Machine-learning estimates, not calculations

At the ML-r2SCAN level, S on the O site paired with a O vacancy [+2] in Y2O3 [Ia-3] (bixbyite) shows a long-range migration barrier of 1.88 eV.

According to estimated HSE06, the 1NN complex of one Li atom in place of a host B atom with C at a site normally held by N in c-BN has an energy gain upon C_N(0) + Li_B(+1) → C_N–Li_B(+1) of 2.2 eV.